A fitted model's guesses for possibly hypothetical materials (not first-principles results):

Cd₂InNaS₄ in I-42m, (102)-oriented surface | ML-DFT-r2SCAN | ionisation energy 5.93 eV
N₂SrTh in P4/nmm | ML-HSE06 with spin-orbit coupling where it matters, averaged at 300 K, over all directions | average hole effective mass (HSE06) 0.70 m_0
Ta₂O₅-Al₂O₃-HfO₂-SiO₂ glass (30.1 mol% Al₂O₃, 21.1 mol% HfO₂ and 16.3 mol% SiO₂, balance Ta₂O₅) | ML-r2SCAN+rVV10 (remark: a learned potential made the glass) | formation energy E_f -3.15 eV atom⁻¹
Te₇₉As₁₃Ga₈ glass | an ML model of a learned potential | mass density 5.58 g/cm^3
As₄Ga₂MgSn in I-42m | ML-r2SCAN+rVV10 (remark: without LO-TO splitting) | top zone-centre optical mode 310 cm-1
NbNi₂Ta₆ in Pmm2 | ML-DFT-r2SCAN | heat of formation -0.11 eV atom⁻¹
indium in nickel at 900 K | ML-DFT-r2SCAN | grain boundary segregation free energy -0.72 eV
Bi in C2/m, dilute Ca solute | ML-r2SCAN+rVV10 | solution energy E_sol (elemental solute reference) -1.39 eV
Cs₆Mg₅O₁₅ in P2₁ | ML-DFT-HSE06 | ε_inf 2.55
Ta₂O₅-PbO glass (43.9 mol% Ta₂O₅, balance PbO) | ML-DFT-r2SCAN (remark: a learned potential made the glass) | low-frequency dielectric constant 21.1
Au₃In₅Yb₂ in Cmc2₁ | ML-DFT-r2SCAN | modulus of rigidity (G) 25.8 GPa
LiB2H20C7N3 in P21/c | ML-DFT-HSE06 | ε_inf 2.35